According to ML-DFT (r2SCAN), orthorhombic Ge$_{2}$TeSO$_{6}$ [#59] has a static dielectric constant of 8.4.
At the ML-HSE06+SOC level, the In$_{x}$Al$_{1-x}$As (x = 0.1875)/AlAs heterojunction on In$_{0.25}$Ga$_{0.75}$As(001) (remark: this method failed a lab check) shows an electron barrier from the first layer into the second of -0.16 eV.
At the ML-r2SCAN+rVV10 with HSE06 band edges level, PrIrO$_{3}$(100) (Pnma) covered by tetragonal WSi$_{2}$(001) (remark: this method failed a lab check; 4f levels left out) shows an electron barrier of 1.20 eV.
At the ML-DFT (r2SCAN) level, a (31$\bar{1}$)-oriented surface of monoclinic Ni$_{6}$Ta$_{2}$Ho [#10] shows a surface energy of 2.23 J/m².
According to ML-DFT (r2SCAN), triclinic Ru$_{7}$Ta$_{6}$ [#2] has a predicted band gap of 0.00 eV.
According to ML-DFT (r2SCAN), rhombohedral Sr$_{3}$Cs$_{4}$F$_{10}$ [#146] has an electronic permittivity by r2SCAN of 2.14.
At the ML-hybrid DFT (HSE06) level, a substitutional Al impurity at the Ge site (AlGe) in orthorhombic Ge$_{2}$ON$_{2}$ [#36] (remark: further charges may be stable) shows a transition level above valence band (0/-1) of 0.99 eV.
According to ML-DFT (r2SCAN), the (11-22) surface of Th2CuAu3 [P6/mmm] has a surface energy of 1.21 J/m².
According to ML-DFT (r2SCAN), ZrO$_{2}$ with a Pb$_{3}$Mo metal gate (remark: a learned potential made the glass) has a unrelaxed work of separation of 0.33 J/m².
According to ML-hybrid DFT (HSE06), triclinic InSr$_{3}$As$_{3}$Cl$_{3}$F$_{21}$ [#2] has a predicted band gap of 5.13 eV.
At the ML-hybrid DFT (HSE06) level, V3SeCl7 [P3m1] shows a predicted band gap of 2.31 eV.
According to ML-r2SCAN with HSE06's shift, GaAsSe glass (atomic ratio Ga:As:Se = 31:33:36) (remark: a learned potential made the glass; this method failed a lab check) has a predicted Tauc gap of 1.34 eV.
According to ML-r2SCAN+rVV10, monoclinic YCsO$_{3}$ [#8] has a formation energy of -2.42 eV per atom.
At the ML-r2SCAN+D3 level, GeSiSbTe glass (atomic ratio Ge:Si:Sb:Te = 31:7:55:7) (remark: a learned potential made the glass) shows a formation energy of 0.05 eV/atom.
At the ML model of a dielectric-dependent hybrid+SOC level, the β-Al$_{1.25}$In$_{0.25}$Ga$_{0.5}$O$_{3}$/β-AlIn$_{x}$Ga$_{1-x}$O$_{3}$ (x = 0.25) heterojunction on β-In$_{0.5}$Ga$_{1.5}$O$_{3}$($\bar{2}$01) (remark: this method failed a lab check) shows a hole barrier from the first layer into the second of -0.06 eV.
At the ML-r2SCAN+U and HSE06 level, calcium-ferrite-type Cr$_{2}$CaO$_{4}$ shows a static dielectric constant of 10.8.